# Estimates from a network trained on simulations for known or invented materials

formula; space group; system; method; formation energy E_f [eV]
tetragonal Ru2GaGe; P4/mmm; neutral vacancy on the Ru sublattice, ruthenium-rich environment; ML-r2SCAN; 0.62